ML-r2SCAN predicts that the interface between crystalline HfTi and ZrO2, with 2 O/nm² at the interface (remark: a learned potential made the glass; this method failed a lab check) has an effective work function of the metal on the dielectric of 3.51 eV.
ML-r²SCAN+rVV10 predicts that bilayer Sb2S3 (remark: this method failed a lab check) has a W_sep of 0.291 J/m².
ML-r2SCAN predicts that LaY7Tl16 [P4/ncc] has an intrinsic resistivity at 300 K of 38.9 uOhm cm.
ML-r2SCAN gives W alloyed with Fe (T = 550 K) a free energy change per solute atom on segregation from the bulk to grain boundaries of -0.93 eV.
ML-HSE06 + SOC predicts that GaAs/Si0.5Ge0.375Sn0.125 (substrate: GaAs0.375Sb0.625(001)) (remark: this method failed a lab check) has a valence band step from the second layer to the first layer of -0.20 eV.
ML-HSE06 + SOC predicts that HgxMg1−xTe (x = 0.6875)/In0.5Al0.5As0.875Sb0.125 (substrate: GaSb(001)) (remark: this method failed a lab check) has a conduction band step from the first layer to the second layer of 0.12 eV.
ML-r²SCAN+rVV10 with HSE06 band edges predicts that a Pd(110) contact to 1L α-In2Se3 (tetrahedral In down) (remark: this method failed a lab check) has an electron Schottky barrier of 0.51 eV.
ML-r²SCAN+rVV10 with HSE06 band edges gives Pb(111) on top of AlF3(10−10) an electron Schottky barrier of 1.60 eV.
ML-r²SCAN with HSE06 band edges predicts that Pd_O in magnesium tungstate (MgWO4) [Cmcm] (remark: further charges may be stable) has a (0/−1) CTL above the VBM of 4.25 eV.
ML-r²SCAN+rVV10 predicts that PdAs2S4 [P21/c] has a valence-band hole effective mass of 1.19 m₀.
ML-r²SCAN+rVV10 predicts that the lithium silver iron telluride LiAgFe2Te4 [I-4] has a valence-band hole effective mass of 0.89 m₀.
ML-r2SCAN predicts that the a-SiO2/a-HfO2 interface with P–Sr oxide interlayer (cation ratio 50:50) (remark: a learned potential made the glass; this method failed a lab check; the HfO2 is largely crystalline) has a ΔV_th of -0.692 V.
ML-r²SCAN with HSE06 band edges predicts that V_Mn in lithium manganese arsenide LiMnAs [P4/nmm] (optimal growth conditions for forming the defect) (remark: further charges may be stable) has a formation energy for E_F in the middle of the band gap of 0.70 eV.
ML-r2SCAN predicts that Mo alloyed with Zr (T = 750 K) has a free energy change per solute atom on segregation from the bulk to grain boundaries of -0.60 eV.
ML-r²SCAN+rVV10 predicts that Ti0.66Nb0.34O1.447N0.482 glass (remark: a learned potential made the glass) has a ΔE_f of -2.68 eV per atom.
ML-r2SCAN predicts that V2MnIr3 [Cmmm] has a rigidity modulus of 136 GPa.
ML-r²SCAN+rVV10 gives a (1 0 0)-oriented surface of Y3Ni8Ag6Pd10Rh3 [P4mm] a surface energy of 1.86 J/m².
ML-r²SCAN+rVV10 with HSE06 band edges predicts that the TaAs2(10-1)/ScF3(100) interface (remark: this method failed a lab check) has an electron Schottky barrier of 2.48 eV.
ML-r²SCAN+rVV10 predicts that C16H8Br4Cl2N2O2 [P-1] has a CBM effective mass of 5.1 m₀.
ML-r2SCAN gives the titanium nitride TiN3 [P4/nmm] a ħω_p (r²SCAN) of 3.56 eV.
ML-r2SCAN predicts that a (1 0 1)-oriented surface of intermetallic Mg3NiGa2 [P4/mmm] has an electron work function of 3.75 eV.
ML-r²SCAN+U gives Be4Zn4SnPo3O16 [P21] a CBM effective mass of 1.31 m₀.
ML-r2SCAN gives amorphous Mg71Si20Al5Ti4 oxide (remark: a learned potential made the glass) a formation energy E_f of -2.92 eV per atom.
an ML model of a learned potential predicts that Si0.69Sc0.2La0.11O1.274N0.381 glass has a specific mass of 3.26 g/cm³.
ML-r2SCAN predicts that amorphous Te78Ti10Se10La2 oxide (remark: a learned potential made the glass) has a static relative permittivity of 22.6.
ML-r2SCAN gives tristrontium aluminate (Sr3Al2O6) [C2/m] a predicted bandgap energy of 3.59 eV.
ML-r²SCAN+rVV10 gives 30In2O3·57.1SnO2·12.9Al2O3 glass (remark: a learned potential made the glass) a ΔE_f of -2.01 eV per atom.
ML-r²SCAN+rVV10 with HSE06 band edges predicts that a Pb(111) contact to 1L Bi2Se3 (remark: this method failed a lab check) has an electron Schottky barrier of -0.84 eV.
ML-r²SCAN+rVV10 predicts that 4H SiC(0001)A on F-43m AlAs(110) (remark: this method failed a lab check) has an ideal work of separation of 2.45 J/m².
ML-HSE06 gives HgGeSe3 [I-42d] a predicted bandgap energy of 1.56 eV.
ML-r²SCAN+rVV10 gives 57.1HfO2·27.9Ta2O5·15Al2O3 glass (remark: a learned potential made the glass) a gravimetric density of 7.74 g/cm³.
ML-r2SCAN predicts that NbIr on Si(111) has an interface energy of -0.05 J/m².